Approximate values from a learned model for known or invented materials

Al(111) (Fm3̄m)/BeSe(110) (F4̄3m) stack by ML-r2SCAN+rVV10 with HSE06 band edges (remark: this method failed a lab check) → n-type Schottky barrier height 1.39 eV
Ag(111) (Fm3̄m)/Rb₂O₃(010) (Cmc2₁) stack, coincidence cell 4 by ML-r2SCAN+rVV10 with HSE06 band edges (remark: this method failed a lab check) → n-type Schottky barrier height 1.59 eV
Fm-3m Al(100) on R-3m B6As(01-12) by ML-r2SCAN+rVV10 with HSE06 band edges (remark: this method failed a lab check) → n-type Schottky barrier height 1.17 eV
ZrB₂(101̄1) (P6/mmm)/Ba₃SiO₅(001) (I4/mcm) stack by ML-r2SCAN+rVV10 with HSE06 band edges (remark: this method failed a lab check) → n-type Schottky barrier height 2.74 eV
RuAl(111) (Pm3̄m)/WS₂(0001) (P6₃/mmc) stack by ML-r2SCAN+rVV10 with HSE06 band edges (remark: this method failed a lab check) → n-type Schottky barrier height 0.63 eV
PtCoO₂(0001) (R3̄m)/Cu₂ZnSiS₄(010) (Pmn2₁) stack by ML-r2SCAN+rVV10 with HSE06 band edges (remark: this method failed a lab check) → n-type Schottky barrier height 1.53 eV
Rh(100) (Fm3̄m)/LaFeO₃(100) (Pnma) stack by ML-r2SCAN+rVV10 with HSE06 band edges (remark: this method failed a lab check) → n-type Schottky barrier height 1.53 eV
Pa-3 CuS2(100) on Pmmn CrSBr(001) by ML-r2SCAN+rVV10 with HSE06 band edges (remark: this method failed a lab check) → n-type Schottky barrier height 0.42 eV